Approximate values: calculated results with some random noise added.

What does approximate HSE06 give for the association energy (positive means attraction) for neutral defects of the Si_La–V_La complex in hexagonal lanthana (remark: the host may rearrange around Si_La–v_La(0); Si_La–v_La can rearrange into a lower defect; the host may rearrange around v_La(0))? about 3.82 eV.
For the C_N–Mg_Ga complex in wurtzite gallium(III) nitride, the association energy (positive means attraction) for neutral defects at the approximate HSE06 level of theory is 0.15 eV.
Applied to the Ta_Zr–Hᵢ complex in monoclinic zirconium dioxide, approximate HSE06 gives the association energy (positive means attraction) for neutral defects as 1.93 eV.
For the association energy (positive means attraction) for neutral defects for the O_S–Ta_W complex in 2H-tungsten disulphide (P6₃/mmc), the approximate HSE06 value is -0.23 eV.
Approximate HSE06 puts the association energy (positive means attraction) for neutral defects for the Al_Si–Hᵢ complex in tetragonal HfSiO₄ (hafnium orthosilicate) (I4₁/amd) at 6.27 eV.
The value we adopt for the approximate HSE06 association energy (positive means attraction) for neutral defects of the Si_Y–Si_Y complex in bixbyite yttria (remark: the host may rearrange around Si_Y–Si_Y(0)) is about 1.37 eV.
The short answer is that the approximate HSE06 association energy (positive means attraction) for neutral defects for the Ge_Al–O_N complex in w-aluminum nitride is 3.15 eV.
For a system consisting of the Sr_Hf–Ta_Hf complex in monoclinic hafnia (P2₁/c) (remark: the host may rearrange around Sr_Hf(0)), the approximate HSE06 association energy (positive means attraction) for neutral defects is about 4.00 eV.
